Cd2HgMgS4 (space group I-42m), Li_Mg, in the growth that favours it most by ML-r2SCAN+rVV10 with HSE06 band edges (remark: further charges may be stable) → E_form (E_F at midgap) 0.37 eV
a-Mg32.2Te11.9O55.9 by ML-hybrid DFT (HSE06) (remark: a learned potential made the glass) → predicted band gap including tail states 4.02 eV